A fitted model's guesses for real and hypothetical materials

We ran ML-G0W0 with spin-orbit coupling on Ge3SeS5 (space group P31m) and found that its estimated electronic band gap is 1.5 eV. We ran ML-HSE06 hybrid DFT on Ba3PdNb2O9 (space group No. 164) and found that its estimated electronic band gap is 3.0 eV. We ran ML-HSE06 hybrid DFT on NiScTaO6 (space group No. 102) and found that its estimated electronic band gap is 1.8 eV. When Li8MnTl4In3Cl24 (space group No. 160) is calculated with ML-HSE06 hybrid DFT, the estimated electronic band gap is 1.8 eV. We ran ML-HSE06 hybrid DFT on Ni3Zn (space group No. 44) and found that its estimated electronic band gap is 0.0 eV. When NH4LiPO3F (space group P21/c) is calculated with ML-HSE06 hybrid DFT, the estimated electronic band gap is 7.4 eV. We ran ML-HSE06 hybrid DFT on MoGa2S4 (space group No. 164) and found that its estimated electronic band gap is 1.3 eV. When Ba2La5Y5Te8Se4 (space group No. 38) is calculated with ML-HSE06 hybrid DFT, the estimated electronic band gap is 0.0 eV. When Ac3In5S12 (space group No. 11) is calculated with ML-DD-RSH-CAM with spin-orbit coupling, the estimated electronic band gap is 2.7 eV. When Li3SbO4 (space group Pmn21) is calculated with ML-HSE06+D3, the estimated electronic band gap is 5.0 eV. We ran ML-HSE06 hybrid DFT on Ta2N3F (space group No. 38) and found that its estimated electronic band gap is 2.2 eV. When TiAlGaO5 (space group C2) is calculated with ML-HSE06 hybrid DFT, the estimated electronic band gap is 4.5 eV. We ran ML-HSE06 hybrid DFT on C11H12N4S2 (space group P-1) and found that its estimated electronic band gap is 3.3 eV. When ThTe2Cl2 (space group C2/m) is calculated with ML-HSE06 hybrid DFT, the estimated electronic band gap is 0.6 eV. When Lu2TeO6 (space group No. 18) is calculated with ML-HSE06 hybrid DFT, the estimated electronic band gap is 5.0 eV. When Sr4AlTi3Si4O19F (space group P-1) is calculated with ML-HSE06 hybrid DFT, the estimated electronic band gap is 4.6 eV.